Machine-learning estimates, not calculations

When N on Si moving with a neighbouring V_Si [0] in 3C-SiC is calculated with ML-estimated r2SCAN, the hopping barrier for long-range diffusion is 6.2 eV. We ran ML-predicted r2SCAN on migration of interstitial Si in HfO2 (Pca21) (polar orthorhombic, charge +2) and found that its migration barrier is 1.76 eV.